Estimates, from a fitted model

Each compound, then its ML-estimated elastic constant C11 [GPa]
Si<sub>0.05</sub>Ge<sub>0.95</sub>O<sub>2</sub>, 100
Ni<sub>0.93</sub>Fe<sub>0.07</sub>, 260
hexagonal Sc<sub>0.9</sub>La<sub>0.1</sub> (P6<sub>3</sub>/mmc, no. 194), 90
KNa<sub>2</sub>TmTe<sub>3</sub>, 40
W<sub>3</sub>O<sub>7</sub>, 410
Mo<sub>3</sub>As<sub>7</sub>, 260
Ti3.52Ge0.48, 190
DyBeCl5, 41
Cu<sub>0.82</sub>Au<sub>0.18</sub>, 190
Si0.555Ge0.185V0.21S2, 50
InAu, 90
Al<sub>0.39</sub>Sc<sub>0.61</sub>N, 370
Hf0.6Y0.4O1.909, 320
MnAl<sub>0.7</sub>Zn<sub>0.3</sub>Cu<sub>2</sub>, 140
PTm, 220
Ti<sub>0.96</sub>V<sub>0.04</sub>C<sub>0.91</sub>, 506
Au<sub>0.94</sub>Ga<sub>0.06</sub>, 190
Y<sub>0.1886</sub>Sm<sub>0.7544</sub>O, 220
Ti0.29Mo0.71, 350
Al<sub>0.6</sub>Zn<sub>0.4</sub>, 120
Zn2Si (Fm-3m), 130
rhombohedral SrMg(SnO<sub>3</sub>)<sub>2</sub> (R-3, no. 148), 250
cubic GdScAg<sub>2</sub> (Fm-3m, no. 225), 100
Ni0.9977Au0.0023, 260
HfIn, 170
HoFe2B2C (I4/mmm), 310
Ti<sub>3</sub>S<sub>4</sub>W<sub>7</sub>MoSe<sub>24</sub>, 100
FeB2O4, 310
Ru<sub>0.75</sub>Rh<sub>0.25</sub>S<sub>1.92</sub>, 330
Rb<sub>2</sub>CoI<sub>5</sub>, 18
Ge<sub>0.2</sub>O<sub>2</sub>Si<sub>0.8</sub>, 80
CReO<sub>4</sub>, 150